A fitted model's guesses for real and hypothetical materials (not simulated directly).

## C<sub>12</sub>H<sub>8</sub>N<sub>4</sub>O<sub>14</sub>Pr<sub>2</sub> in C2/c
ML-r2SCAN+rVV10 results
formation energy: -1.11 eV/atom

## Mg<sub>3</sub>NiIr<sub>2</sub>In<sub>2</sub>Al in Amm2
ML-r2SCAN results
estimated VBM–CBM gap: 0.00 eV

## two-layer PbTcTe<sub>4</sub>
ML-r2SCAN+rVV10 results
remark: this method failed a lab check
separation energy per unit area: 0.406 J m⁻²

## Pb(001) on Pd2Si(0001) (Fe2P structure)
ML-r2SCAN+rVV10 results
remark: this method failed a lab check
interface separation energy: 1.68 J m⁻²

## Ag<sub>2</sub>SbS<sub>2</sub>Se in Cmc2<sub>1</sub>
ML-HSE06 results
estimated VBM–CBM gap: 0.00 eV

## Ca<sub>2</sub>SiO<sub>4</sub> (dicalcium silicate) in Pnma, calcium-site lithium (LiCa)
ML-DD-RSH-CAM results
remark: further charges may be stable
(0/−1) CTL above the VBM: 2.69 eV

## LaAgSn<sub>2</sub>(110) slab in P4/mmm
ML-r2SCAN results
vacuum work function: 3.71 eV

## LaVO<sub>4</sub> (lanthanum vanadate) in I4<sub>1</sub>/amd, neutral oxygen vacancy (Vac<sub>O</sub>), O-rich
ML-r2SCAN results
energy of formation: 5.75 eV

## Ba<sub>3</sub>Ti gate on a-ZrO<sub>2</sub>, interfacial oxygen 7 nm⁻²
ML-r2SCAN results
remark: a learned potential made the glass; this method failed a lab check
metal gate effective work function: 3.50 eV

## Ni<sub>3</sub>SnO(111) slab in Pm-3m
ML-r2SCAN results
specific surface energy: 0.90 J m⁻²

## a-Se<sub>0.52</sub>Ga<sub>0.31</sub>Ge<sub>0.17</sub>
ML-HSE06 results
remark: a learned potential made the glass
estimated gap without tail states: 2.25 eV

## Ga<sub>2</sub>AsP(112) [zincblende (110)]/CuGaS<sub>2</sub>(110) interface
ML-r2SCAN+rVV10 with HSE06 band edges results
valence band offset (Ga<sub>2</sub>AsP relative to CuGaS<sub>2</sub>): 0.54 eV

## amorphous tantalum silicon lanthanum oxynitride (Ta<sub>0.49</sub>Si<sub>0.29</sub>La<sub>0.22</sub>O<sub>1.373</sub>N<sub>0.508</sub>)
ML-r2SCAN results
remark: a learned potential made the glass
estimated E<sub>g</sub> including tail states: 2.82 eV

## RbBH<sub>4</sub> (rubidium borohydride) in P4<sub>2</sub>/nmc, hydrogen vacancy (VH)
ML-r2SCAN with HSE06 band edges results
remark: further charges may be stable
(+1/0) CTL above the VBM: 3.48 eV

## Sr<sub>2</sub>Mg<sub>2</sub>InAg<sub>6</sub>Sn<sub>6</sub> in P4<sub>2</sub>/mcm, (Sn_Sr + Sr_Sn) defect complex, charge: 0
ML-r2SCAN results
energy cost of swapping two nearby atoms: 1.39 eV

## Sr<sub>3</sub>Sn(OH)<sub>6</sub>F<sub>2</sub> in C2/m
ML-HSE06 results
estimated VBM–CBM gap: 5.04 eV